Calculated results with some random noise added

[approximate HSE06] antiferrodistortive SrTiO3, substitutional scandium on the titanium sublattice beside magnesium at a titanium site (remark: sensitive to the host's soft mode; the perfect host can distort, which the reference lacks; Mg_Ti–Sc_Ti(-1) has rearranged away from the named sites; the host may rearrange around Mg_Ti–Sc_Ti(-1)): -1/-3 charge-state transition energy above the VBM = 1.17 eV
[approximate HSE06] hexagonal BN, C_B-Mg_B complex: binding energy when E_F lies at mid-gap = 1.79 eV
[approximate r2SCAN] YF3 (Pnma), Br_i^-1, orthorhombic: migration barrier (within the (1 0 0) plane) = 0.96 eV
[approximate HSE06] bulk 2H-MoS2, C_S-P_S complex (remark: C_S–P_S(-2) has its parts in two layers): (-1/-2) level measured from the valence band maximum = 1.3 eV
[approximate HSE06] zircon, ZrSiO4, V_Zr vacancy (remark: v_Zr(-4) may not be converged): ε(-2/-4) − E_V = 2.26 eV
[approximate HSE06] crystalline InGaZnO4, with Ga and Zn ordered in rows, Hf_In-Li_Zn complex: complex binding energy for total charge +1 = 0.01 eV
[approximate r2SCAN] θ-Al2O3, vacancy-assisted Y on Al sites (with V_Al), q = -3: migration energy (along [0 1 0]) = 2.54 eV
[approximate HSE06] monoclinic HfO2, Mg_Hf-Ta_Hf pair (remark: the host may rearrange around Mg_Hf–Ta_Hf(+1)): ε(+1/-1) above the valence band maximum = 0.65 eV
[approximate HSE06] Hf0.5Zr0.5O2 in hafnia's polar orthorhombic form, with Hf and Zr in alternate (001) planes, substitutional W on the Hf site paired with Ga on the Hf sublattice at nearest-neighbour distance (remark: a level of Ga_Hf–W_Hf may be missing): ε(-1/-2) − E_V = 4.76 eV
[approximate r2SCAN] CaF2 (Fm-3m), Sb interstitial carrying total charge -1, fluorite-type (remark: The lowest form's or the saddle's largest moves, in the smaller cell and then in HSE06, add up to over 0.8 Å, so HSE06's value is less sure): diffusion barrier (in all three dimensions) = 0.72 eV
[approximate HSE06] hexagonal La2O3, vacancy of O next to a vacancy of O: 0/-1 level relative to the VBM = 5.1 eV
[approximate HSE06] 4H-SiC (P63mc), nearest-neighbour pair of B on the Si sublattice and Ge substituting for Si: neutral-state association energy = -0.35 eV
[approximate r2SCAN] Y2O3, interstitial Be atom [+2], bixbyite: rate-limiting migration barrier (in all three dimensions) = 1.77 eV
[approximate r2SCAN] LaAlO3, interstitial In atom carrying total charge +3, rhombohedral (remark: The lowest form distorts the whole of the smaller supercell, so paths through it had only the larger one's lighter search): hopping barrier for long-range diffusion (in all three dimensions) = 1.4 eV
[approximate HSE06] germanium, S on Ge's site next to interstitial O: reaction energy gain for S_Ge(+1) + O_i(0) → S_Ge–O_i(+1) = 0.48 eV
[approximate HSE06] wurtzite AlN, Mg in place of one Al atom next to Sc replacing an Al atom: binding energy with the Fermi level at the valence band's top = -0.2 eV
[approximate r2SCAN] quartz-type GeO2, +2 state of interstitially diffusing Be: rate-limiting migration barrier (along [0 0 1]) = 0.04 eV
[approximate r2SCAN] GaAs, C atom at an interstitial site in the 0 charge state, zinc-blende, unpaired electrons: 2 (remark: The search reached its limit of time before it had tried every likely hop, so a lower path is likelier than usual; If the spin changes on the way, to 0 unpaired electrons, the barrier in r2SCAN could be as low as 0.86 eV; If the spin changes on the way, to 0 unpaired electrons, the barrier in HSE06 could be as low as 0.87 eV): energy barrier for diffusion (excluding formation) (in all three dimensions) = 1.47 eV
[approximate HSE06] InP (F-43m), 0 state of Ar atom at an interstitial site, zinc-blende: hopping barrier for long-range diffusion (in all three dimensions) = 1.04 eV
[approximate HSE06] zinc-blende SiGe, P on Ge's site next to interstitial O, an ordered alloy: fixed-charge binding energy (q = +1) = 0.35 eV
[approximate HSE06] α-quartz SiO2, nearest-neighbor pair of P on the Si site and a P_Si substitution (remark: the host may rearrange around P_Si–P_Si(-2)): fixed-charge binding energy (q = -2) = 0.14 eV
[approximate HSE06] monoclinic Ga2O3, Al_Ga-Ga_i pair: binding energy (positive if they attract) (between neutral defects) = 0.42 eV
[approximate HSE06] diamond cubic Si, interstitial lithium next to an oxygen interstitial: neutral-state association energy = 0.05 eV
[approximate HSE06] monoclinic ZrO2, vacant O site as a nearest neighbour of Ga on the Zr sublattice: depth of the +1/-1 level below the CBM = 1.03 eV